Estimated by a model fitted to DFT

* lithium(100) (Im3̄m)/Y₅Ge₃(101̄0) (P6₃/mcm) interface: surrogate r²SCAN+rVV10 work of separation 1.48 J/m²
* Ag₃Sn(001) (Pmmn)/titanium carbide (100) (Fm3̄m) interface: surrogate r²SCAN+rVV10 work of separation 1.59 J/m²
* discandium carbide (0001) (P3̄m1)/aluminum antimonide (111)B (F4̄3m) interface: surrogate r²SCAN+rVV10 (remark: this method failed a lab check: work of separation) work of separation 2.38 J/m²
* P42/mnm V8N(100) on P-3m1 TiSe2(0001): surrogate r²SCAN+rVV10 work of separation 2.62 J/m²
* strontium(111) coating on osmium dioxide (110) (rutile type): surrogate r²SCAN+rVV10 (remark: this method has passed no lab check, and failed one on pairs that react) work of separation 2.94 J/m²
* Cu₂CdSnTe₄(101) (I4̄2m)/aluminum niobate (201̄) (C2/m) interface: surrogate r²SCAN+rVV10 work of separation 0.39 J/m²
* Y(0001) on LaPO4(010) (monazite structure): surrogate r²SCAN+rVV10 (remark: this method failed a lab check: a work of adhesion's change between two substrates) work of separation 0.98 J/m²
* tin dioxide (110) (P4₂/mnm)/strontium indate (001) (Pnma) interface: surrogate r²SCAN+rVV10 work of separation 1.31 J/m²
* tantalum carbide (100) (Fm3̄m)/CaO₂H₂(0001) (P3̄m1) interface: surrogate r²SCAN+rVV10 (remark: this method failed a lab check: work of separation) work of separation 0.51 J/m²
* tungsten(110) (Im3̄m)/Th₂N₂Te(102) (I4/mmm) interface: surrogate r²SCAN+rVV10 (remark: this method failed a lab check: work of separation) work of separation 1.65 J/m²
* silicon disulfide (010) (Ibam)/CaGeN₂(001) (I4̄2d) interface: surrogate r²SCAN+rVV10 work of separation 0.46 J/m²
* titanium hydride (112) (I4/mmm)/lead(111) (Fm3̄m) interface: surrogate r²SCAN+rVV10 work of separation 1.34 J/m²